Compound, Theory, Contact potential [eV]
cubic HoRh(111)/tetragonal YB₄(100) junction, ML-r2SCAN+rVV10, 0.07
"cubic RhSi(110)/tetragonal NbPd₃(001) junction, lattice match 2", ML-r2SCAN+rVV10, 0.37
tetragonal In(101)/orthorhombic TiSi(001) junction, ML-r2SCAN+rVV10, -0.01
Fm-3m HoAs(100) on P63/mmc AuSn(10-10), ML-r2SCAN+rVV10, -0.30
hexagonal NbAu₂(101̄0)/cubic Ir(111) junction, ML-r2SCAN+rVV10, -1.50
P63/mmc Zr(10-10) on I41md TaP(101), ML-r2SCAN+rVV10, -1.14
hexagonal NbGe₂(101̄1)/cubic Al(100) junction, ML-r2SCAN+rVV10, 0.16
orthorhombic MoGe₂(001)/tetragonal Ti₄O₅(100) junction, ML-r2SCAN+rVV10, 1.68
hexagonal Ti₃SiC₂(0001)/hexagonal AuSn(0001) junction, ML-r2SCAN+rVV10, 0.26
cubic ZrC(100)/orthorhombic Y₄C₅(010) junction, ML-r2SCAN+rVV10, 1.05
Pm-3m ScAl3(100) on R-3m PdCoO2(01-12), ML-r2SCAN+rVV10, -0.96
R-3c LaCuO3(01-12) on P63mc MoN(11-20), ML-r2SCAN+rVV10, 2.12